This document contains no calculations or measurements, only machine-learned estimates of what each named method would give. Some random noise has been added.

The entry for the 1NN complex of one Cl atom in place of a host N atom with substitutional Cl on the N site in cubic BN records the surrogate HSE06 pair dissociation energy (energy needed to split the neutral pair into isolated neutral defects) as 0.82 eV.
System: a complex of the Pt_i defect and substitutional Ca on the Ge site at nearest-neighbour separation in SiGe, ordered as zinc blende (the real alloy is random) (remark: all defects neutral); functional: surrogate HSE06; defect-pair binding energy: about 3.2 eV.
Note on the Ru(0001)/MoO2(-101) (tugarinovite structure) interface after the addition of C at a coverage of 0.62 ML (remark: this method has passed no lab check, and failed one on pairs that react): relaxed separation energy per unit area with surrogate r2SCAN+rVV10 is about 2.4 J/m2.
With surrogate HSE06, the neutral-pair binding energy for a complex of substitutional La on the Ca site and a single Sn atom replacing Ca at nearest-neighbour separation in CaF2 is about 1.4 eV.
With the surrogate r2SCAN functional, the interface segregation energy for an extra Cu atom between lattice sites at the interface between TaSi2 (CrSi2 type) and Ge(111) (remark: an idealized interface) works out to -1.5 eV.
Going by surrogate HSE06, the binding energy (drop in energy from two distant neutral defects to one neutral pair) for an extra Co atom between lattice sites as a nearest neighbour of a single Ca atom replacing Si in SiGe, ordered as zinc blende (the real alloy is random) should be 1.8 eV.
